## amorphous Ca-La-Ti (34 at.% La and 22 at.% Ti, balance Ca)
ML-r²SCAN results
remark: a learned potential made the glass
volumetric mass density: 3.52 g/cm³

## Sc6As2S (space group P-62m)
ML-r²SCAN results
shear modulus: 58 GPa

## MgSe₀.₀₆₂₅S₀.₉₃₇₅/Al₀.₇₅In₀.₂₅As, pseudomorphic on InP(001)
ML-HSE06+SOC results
remark: this method failed a lab check
conduction band step from the first layer to the second layer: -0.21 eV

## KSb₀.₇₅Ta₀.₂₅O₃/Sr₀.₅Pb₀.₅Zr₀.₅Hf₀.₅O₃, pseudomorphic on K₀.₅Na₀.₅NbO₃(001)
an ML model of a dielectric-dependent hybrid+SOC results
remark: this method failed a lab check
conduction band step from the first layer to the second layer: 2.50 eV